Surrogate-model predictions for real and hypothetical materials:

When the H(i) defect in SSeSi (space group No. 14) (in the growth that favours it most) is calculated with ML-r2SCAN+rVV10 with HSE06 band edges (remark: further charges may be stable), the formation energy with the Fermi level at midgap is 1.8 eV.